# Estimates from a network trained on simulations for real and hypothetical materials (not first-principles results)

| Crystal | Method | Valence offset (film less substrate) [eV] |
|---|---|---|
| R-3m Bi2Se3(0001) on Pnma Ca2Ge(011) | ML-r2SCAN+rVV10 with HSE06 band edges | -1.04 |